Surrogate-model predictions

Tm (0001)/PdHg (110)
functional: ML-r2SCAN+rVV10
ideal work of separation (W_sep): 3.15 J/m2

P-62m TaN(10-10) on P4bm Ba2TiSi2O8(100)
functional: ML-r2SCAN+rVV10
remark: this method failed a lab check: work of separation
ideal work of separation (W_sep): 1.9 J/m2

Ca3VN3 (010)/LiNbO2 (0001)
functional: ML-r2SCAN+rVV10
ideal work of separation (W_sep): 1.36 J/m2

AlB2 (10-12)/BaSe3 (100)
functional: ML-r2SCAN+rVV10
remark: this method failed a lab check: work of separation
ideal work of separation (W_sep): 1.61 J/m2

ZnSnP2 (100)/KNiF3 (100)
functional: ML-r2SCAN+rVV10
ideal work of separation (W_sep): 0.6 J/m2

ZrIr3 (111)/NbPd3 (001)
functional: ML-r2SCAN+rVV10
ideal work of separation (W_sep): 5.28 J/m2

NbC (100)/MnF2 (100)
functional: ML-r2SCAN+rVV10
remark: this method failed a lab check: work of separation
ideal work of separation (W_sep): 1.11 J/m2

Na2Te (111)/Se (10-10)
functional: ML-r2SCAN+rVV10
ideal work of separation (W_sep): 0.35 J/m2